Cs3V4Si15Ge9 (Pm-3) / ML-r2SCAN+rVV10 / shear modulus 59 GPa
BaHfSe3 (Pbca) / ML-r²SCAN / shear modulus 26.1 GPa